Surrogate-model predictions

surrogate HSE06 predicts that a Ga_Al substitution next to a H atom at an interstitial site in wurtzite AlN (remark: shallow levels aren't counted) has a ε(+1/-1) − E_V of 3.28 eV.
ML-HSE06 predicts that a nearest-neighbor pair of a Si_P substitution and As replacing a P atom in zinc-blende InP (remark: shallow levels aren't counted) has a ε(+1/-1) above the valence band maximum of 0.07 eV.
surrogate HSE06 gives the 1NN complex of the Be_In substitutional defect with Be on the In sublattice in bixbyite In2O3 (Ia-3) (remark: shallow levels aren't counted) a 0/-1 ionization level above the VBM of 1.7 eV.
ML-predicted HSE06 gives C in place of one Mg atom paired with In in place of one Mg atom in rock-salt MgO (remark: shallow levels aren't counted) a transition level above valence band (+3/+1) of 3.8 eV.
ML-estimated HSE06 gives Ba on La's site next to Sr on La's site in rhombohedral LaAlO3 (remark: shallow levels aren't counted) a location of ε(0/-1) above the valence band edge of 0.53 eV.
surrogate HSE06 gives the Al_Si-Zn_Si complex in β-Si3N4 (P63/m) (remark: shallow levels aren't counted) a -2/-3 thermodynamic level (from VBM) of 2.47 eV.
ML-predicted HSE06 gives Zn occupying one Ge site adjacent to a single Zn atom replacing Ge in SiGe, ordered as zinc blende (the real alloy is random) (remark: shallow levels aren't counted) a transition level above valence band (-1/-2) of 0.07 eV.
ML-estimated HSE06 gives the Ba-on-Zr substitution adjacent to an extra C atom between lattice sites in monoclinic ZrO2 (remark: shallow levels aren't counted) a thermodynamic charge transition level (-3/-4) from the valence band of 4.19 eV.
ML-estimated HSE06 predicts that the nearest-neighbour configuration of the K_i defect and the Mo_Ga substitutional defect in monoclinic Ga2O3 (remark: shallow levels aren't counted) has a transition level above valence band (+3/+2) of 1.69 eV.
ML-HSE06 gives Sn substituting for Ge beside S at an O site in alpha-quartz GeO2 (P3121) (remark: shallow levels aren't counted) a thermodynamic +2/+1 level above the valence band of 1.35 eV.
ML-predicted HSE06 predicts that Ge on C's site next to a vacancy of Si in 4H-SiC (P63mc) (remark: shallow levels aren't counted) has a -1/-2 ionization level above the VBM of 2.34 eV.
surrogate HSE06 gives a defect pair of the vanadium interstitial and sulfur incorporated on the phosphorus sublattice in cubic GaP (remark: shallow levels aren't counted) an ε(1+/2+) − Ev of 1.16 eV.
ML-HSE06 gives Ti occupying one O site as a nearest neighbour of Sn substituting for Ti in tetragonal SrTiO3 (remark: shallow levels aren't counted) a location of ε(+6/+4) above the valence band edge of 1.92 eV.
estimated HSE06 gives N on Si's site next to interstitial Si in diamond cubic Si (Fd-3m) (remark: shallow levels aren't counted) a +1/-1 ionization level above the VBM of 0.66 eV.
ML-HSE06 predicts that the C interstitial and a single Fe atom replacing Ga side by side in wurtzite GaN (remark: shallow levels aren't counted) has a ε(+1/0) − E_V of 1.79 eV.
surrogate HSE06 predicts that As on the Sn sublattice next to an extra O atom between lattice sites in rutile SnO2 (remark: shallow levels aren't counted) has a ε(+2/+1) above the valence band maximum of 0.45 eV.
ML-predicted HSE06 predicts that a nearest-neighbor pair of N on the Ge site and a F atom occupying a Ge site in diamond-cubic Ge (remark: shallow levels aren't counted) has a transition level for +1/0 relative to the VBM of 0.53 eV.
ML-HSE06 predicts that a complex of Te in place of one O atom and interstitial Ni in polar orthorhombic HfO2 (remark: shallow levels aren't counted) has a thermodynamic +1/0 level above the valence band of 3.2 eV.
estimated HSE06 gives a complex of an extra K atom between lattice sites and Zr occupying one Al site at nearest-neighbour separation in θ-Al2O3 (remark: shallow levels aren't counted) a ε(+2/+1) above the valence band maximum of 4.73 eV.
surrogate HSE06 gives a single W atom replacing Hf and Re occupying one Hf site side by side in HfZrO4 (Pc) (an ordered alloy) (remark: shallow levels aren't counted) a ε(-2/-3) referenced to the valence band edge of 4.85 eV.
surrogate HSE06 gives one Cd atom in place of a host Cu atom and interstitial Be on neighbouring sites in cuprite (Cu2O) (remark: shallow levels aren't counted) a ε(+3/+2) referenced to the valence band edge of 0.23 eV.
estimated HSE06 predicts that the nearest-neighbour configuration of the Al-on-Si substitution and Be occupying one Hf site in hafnon (HfSiO4) (remark: shallow levels aren't counted) has a thermodynamic +1/0 level above the valence band of 0.5 eV.
ML-HSE06 gives a complex of Nb replacing a Zn atom and a Ni interstitial in zinc-blende ZnTe (remark: shallow levels aren't counted) a +2/+1 level relative to the VBM of 0.16 eV.
estimated HSE06 gives Si on N's site next to interstitial Cu in orthorhombic Si2N2O (remark: shallow levels aren't counted) a thermodynamic charge transition level (+1/0) from the valence band of 1.97 eV.